Rough figures, taken from calculations and perturbed at random

According to approximate DFT-HSE06, the N(O)-N(O) complex in sinoite (disilicon dinitride oxide) has a transition level (2-/0) above E_v of 2.81 eV. According to approximate DFT-HSE06, the Sr(Hf)-H(i) complex in ferroelectric orthorhombic hafnium oxide has a pair binding energy (positive means attraction) for (Sr(Hf)–H(i))^{-} formed from Sr(Hf)^{2-} + H(i)^{+} of 0.32 eV. At the approximate DFT-r2SCAN level, migration of the Cr interstitial in α-quartz silica (doubly positive, unpaired electrons: 4) shows an E_mig along [0 0 1] of 0.16 eV. At the approximate DFT-HSE06 level, In on Si's site next to Pt on Si's site in diamond cubic Si (space group Fd-3m) shows a donor level (0/+) above E_v of 0.16 eV.